Output of a DFT surrogate for materials that may not exist (not first-principles results):

Ti21W3N26 (I-43m), (100) surface by ML-r²SCAN → work function 3.24 eV
SnPTe3 (R-3, no. 148) by ML-r²SCAN → bulk modulus 15.1 GPa
glassy Hf10.2Ge9.9Si9.2Ga4.8O65.9 by ML-r2SCAN+rVV10 (remark: a learned potential made the glass) → density 5.12 g/cm³
LiTiBIrO6 (P21, no. 4) by ML-r²SCAN → formation energy -2.21 eV per atom